Immm CsS(011) on P42/mnm SnO2(110), fit 3; ML-r2SCAN+rVV10 with HSE06 band edges; valence offset (film less substrate): 2.9 eV
orthorhombic Cu2CdSiS4(010)/tetragonal BaSe3(100) junction; ML-r2SCAN+rVV10 with HSE06 band edges; valence offset (film less substrate): 0.2 eV
Fm-3m LaN(100) on P-62m CaAgAs(10-10); ML-r2SCAN+rVV10 with HSE06 band edges; valence offset (film less substrate): -1.2 eV
monoclinic ZnSiO3(110)/orthorhombic Na2PtO2(010) junction; ML-r2SCAN+rVV10 with HSE06 band edges; valence offset (film less substrate): -3.0 eV